The numbers that follow are not calculations or measurements: all are machine-learned estimates of what the specified method would give. Some random noise has been added.

Property: work of separation; system: the Y(0001)/anti-CdI2-type Ta2C(01-11) boundary decorated with 7.2 Zr atoms per square nanometre (remark: not checked against measurements); surrogate r2SCAN value: 2.0 J/m2.
Surrogate r2SCAN+rVV10 puts the relaxed separation work for the interface between Re(0001) and rock salt-type TiC(110) containing an amount of B equivalent to 0.25 ML (remark: this method has passed no lab check, and failed one on pairs that react) at about 4.7 J/m².
Within surrogate r2SCAN, the work of adhesion (energy per area to part the interface into relaxed surfaces, leaving the impurity where the energy is lower) for CuAu(101) in contact with tugarinovite-type MoO2(-101) across an interface containing a sheet density of 9.2e14 S atoms per cm² (remark: not checked against measurements) comes to 0.2 J/m2.
What does surrogate r2SCAN give for the interfacial work of separation (both surfaces relaxed, impurity retained by the one that binds it more strongly) of a film of Ag(111) on α-cristobalite-type SiO2(111) with B at an areal density of 11.4 nm^-2 at the interface (remark: not checked against measurements)? 0.5 J/m2.
The value we adopt for the surrogate r2SCAN work of separation (relaxed, with the impurity staying on whichever surface gives the lower energy) of NiAl(110) deposited over C at 0.71 monolayer coverage on rock salt-type VC(001) (remark: not checked against measurements) is 1.1 J/m2.
What does surrogate r2SCAN give for the work of separation of a layer of CuZn(110) on a substrate of rock salt-type MgO(110) with F at an areal density of 8.0 nm^-2 sandwiched between them (remark: not checked against measurements)? 2.8 J/m².
The surrogate r2SCAN impurity-modified work of separation for the Al(111)/MgB-ended MgB2(10-14) (aluminium diboride structure) junction incorporating 9.7e14 N atoms per square centimetre (remark: not checked against measurements) is about 2.3 J/m².
Density functional theory with surrogate r2SCAN+rVV10 puts the relaxed separation energy per unit area for the Ni(111)/cubic perovskite-type KTaO3(110) junction incorporating 3.3e14 atoms/cm² of C (remark: this method failed a lab check: a work of adhesion's change between two substrates) at about 1.2 J/m².
The surrogate r2SCAN+rVV10 data give the relaxed film-substrate work of separation for Pb(001) on FeSi-type RhSi(110) with an amount of N equivalent to 1.12 ML between them (remark: this method has passed no lab check, and failed one on pairs that react) as about 1.1 J/m2.
According to surrogate r2SCAN+rVV10, the work of adhesion (energy per area to part the interface into relaxed surfaces, leaving the impurity where the energy is lower) for Cd(0001)/B-ended Mo2B(001) (CuAl2 structure) with S at 1/3 monolayer coverage between film and substrate (remark: this method has passed no lab check, and failed one on pairs that react) equals about 0.8 J/m2.
System: the Ir(001)/Pd2Si(0001) (Fe2P structure) junction incorporating C at a dose of 3.7e14 cm^-2 (remark: not checked against measurements); functional: surrogate r2SCAN; relaxed separation energy per unit area: 2.4 J/m².
As for a layer of Ru(0001) on a substrate of rhombohedral perovskite-type LaAlO3(10-10) with S at an areal density of 13.6 nm^-2 sandwiched between them (remark: not checked against measurements), the relaxed work of separation (cost per unit area of detaching the film, with the impurity on the more favourable face) with surrogate r2SCAN comes out at 0.2 J/m².
Property: film-substrate work of separation (including relaxation, with the impurity remaining on the surface where it is more stable); system: BeAl2O4(100) (olivine structure) covered first with O at 12.4 atoms per nm² and then with NiAl(110) (remark: not checked against measurements); surrogate r2SCAN value: 1.47 J/m².
In the case of the Sb(0001)/Re-ended rhenium diboride-type ReB2(0001) stack with a sheet density of 6.9e14 Cr atoms per cm² between the layers (remark: not checked against measurements), the work of separation (relaxed, with the impurity staying on whichever surface gives the lower energy) from surrogate r2SCAN is about 3.10 J/m2.
At the surrogate r2SCAN+rVV10 level, the relaxed work of adhesion for Ag(001) on SnO2(110) (rutile structure) with H at a coverage of 0.36 ML trapped beneath the film (remark: this method failed a lab check: a work of adhesion's change between two substrates) is 0.8 J/m².
